Approximate values from a learned model for possibly hypothetical materials (not first-principles results).

With ML-HSE, we obtain for the (10-17) surface of LiCoS2 (space group R-3m) (from the bulk band edges) an ionization potential (IP) of 5.65 eV.
With ML-r²SCAN, we obtain for the (02-21) surface plane of rhombohedral K2PbC2O6 (space group R-3m, No. 166) (from the bulk band edges) an ionization potential (IP) of 5.14 eV.